a-Te48Mo27Ge25
functional: ML-r2SCAN meta-GGA
remark: a learned potential made the glass
εs: 19.9

a-HfO2-Al2O3-ZrO2-TiO2 (23.5 mol% Al2O3, 7.4 mol% ZrO2 and 6.2 mol% TiO2, balance HfO2)
functional: ML-r2SCAN meta-GGA
remark: a learned potential made the glass
εs: 15.9

amorphous Hf52Nb25Zr23 oxide
functional: ML-r2SCAN meta-GGA
remark: a learned potential made the glass
εs: 21.2

a-Lu2O3-HfO2-Al2O3-SiO2 (26.6 mol% Lu2O3, 17.3 mol% Al2O3 and 17.3 mol% SiO2, balance HfO2)
functional: ML-r2SCAN meta-GGA
remark: a learned potential made the glass
εs: 13.0

amorphous Si51Ca35La14 oxide
functional: ML-r2SCAN meta-GGA
remark: a learned potential made the glass
εs: 10.1

amorphous H40Si24C23Pt13 at 2.406 g/cm³
functional: ML-r2SCAN meta-GGA
remark: a learned potential made the glass
εs: 10.1

a-Al2O3-TiO2-SrO (38 mol% SrO and 22.7 mol% Al2O3, balance TiO2)
functional: ML-r2SCAN meta-GGA
remark: a learned potential made the glass
εs: 12.8

amorphous Al56Ta44 oxide
functional: ML-r2SCAN meta-GGA
remark: a learned potential made the glass
εs: 12.1

a-Al2O3-HfO2 (30.5 mol% HfO2, balance Al2O3)
functional: ML-r2SCAN meta-GGA
remark: a learned potential made the glass
εs: 10.4

a-SiO2-La2O3-TiO2-ZrO2 (14 mol% TiO2, 7.5 mol% La2O3 and 5.4 mol% ZrO2, balance SiO2)
functional: ML-r2SCAN meta-GGA
remark: a learned potential made the glass
εs: 8.0

amorphous Ga17Si6Se72S5
functional: ML-r2SCAN meta-GGA
remark: a learned potential made the glass
εs: 9.7

a-SiO2-Al2O3-ZrO2 (29.6 mol% ZrO2 and 23.5 mol% Al2O3, balance SiO2)
functional: ML-r2SCAN meta-GGA
remark: a learned potential made the glass
εs: 8.7

a-SiO2-CaO-P2O5 (25.8 mol% CaO and 3.1 mol% P2O5, balance SiO2)
functional: ML-r2SCAN meta-GGA
remark: a learned potential made the glass
εs: 6.01

amorphous Ca52Co48 oxide
functional: ML-r2SCAN meta-GGA
remark: a learned potential made the glass
εs: 13.4

amorphous Hf43Si30Zr27 oxynitride with 6% N
functional: ML-r2SCAN meta-GGA
remark: a learned potential made the glass
εs: 14.7

amorphous SrO-doped SiO2 (24 mol% SrO)
functional: ML-r2SCAN meta-GGA
remark: a learned potential made the glass
εs: 6.30

amorphous Al76Sc24 oxide
functional: ML-r2SCAN meta-GGA
remark: a learned potential made the glass
εs: 11.0

a-Al0.73Si0.16B0.11O1.02N0.38
functional: ML-r2SCAN meta-GGA
remark: a learned potential made the glass
εs: 8.1

amorphous Ta2O5-doped Al2O3 (22 mol% Ta2O5)
functional: ML-r2SCAN meta-GGA
remark: a learned potential made the glass
εs: 10.7

a-La2O3-SiO2-Al2O3-B2O3 (36.1 mol% SiO2, 14.8 mol% Al2O3 and 13.1 mol% B2O3, balance La2O3)
functional: ML-r2SCAN meta-GGA
remark: a learned potential made the glass
εs: 13.9

amorphous Sn50Sb37Si13 oxide
functional: ML-r2SCAN meta-GGA
remark: a learned potential made the glass
εs: 12.9

amorphous Ta74Y26 oxide
functional: ML-r2SCAN meta-GGA
remark: a learned potential made the glass
εs: 18.7

amorphous Sn55In28Al17 oxide
functional: ML-r2SCAN meta-GGA
remark: a learned potential made the glass
εs: 14.3

a-SnO2-Ga2O3-ZnO (23.9 mol% ZnO and 13.6 mol% Ga2O3, balance SnO2)
functional: ML-r2SCAN meta-GGA
remark: a learned potential made the glass
εs: 14.0

a-Se53Si37Nb10
functional: ML-r2SCAN meta-GGA
remark: a learned potential made the glass
εs: 8.0

a-In2O3-SnO2-SiO2-Ga2O3 (27.5 mol% In2O3, 24.2 mol% SiO2 and 6.7 mol% Ga2O3, balance SnO2)
functional: ML-r2SCAN meta-GGA
remark: a learned potential made the glass
εs: 12.9

amorphous Ge49Se33Nb18
functional: ML-r2SCAN meta-GGA
remark: a learned potential made the glass
εs: 22.0

a-Ta2O5-GeO2-SiO2 (17.1 mol% GeO2 and 12 mol% SiO2, balance Ta2O5)
functional: ML-r2SCAN meta-GGA
remark: a learned potential made the glass
εs: 15.8

amorphous Zn44In34Sr22 oxide
functional: ML-r2SCAN meta-GGA
remark: a learned potential made the glass
εs: 13.8

a-Se32Ge30Ag26S12
functional: ML-r2SCAN meta-GGA
remark: a learned potential made the glass
εs: 20.0

amorphous Si54B27Al19 oxide
functional: ML-r2SCAN meta-GGA
remark: a learned potential made the glass
εs: 4.12

a-Ta0.52Nb0.48O2.5
functional: ML-r2SCAN meta-GGA
remark: a learned potential made the glass
εs: 21.2